{"formula": "sodium dysprosium selenide (NaDySe2)", "sg": "R-3m, No. 166", "case": "C_Se center", "xc": "ML-r2SCAN+rVV10 with HSE06 band edges", "remark": "further charges may be stable; 4f levels left out", "transition level ε(1-/0) measured from the VBM [eV]": 1.12}
{"formula": "Ga3 Li10 O11 Pb1 Rb1", "sg": "P-1, No. 2", "case": "H_O center", "xc": "ML-DD-RSH-CAM", "remark": "further charges may be stable", "transition level ε(0/1+) measured from the VBM [eV]": 4.09}
{"formula": "a-Ti0.9Sc0.1O1.95/1L MoSe2", "xc": "ML-r2SCAN with hybrid band edges", "remark": "a learned potential made the glass; this method failed a lab check", "conduction band offset (CBO, barrier for electrons) [eV]": 0.11}
{"formula": "Ge1 Pb3 S16 Si4", "sg": "C2/m, No. 12", "xc": "ML-r2SCAN+rVV10", "estimated band gap [eV]": 1.36}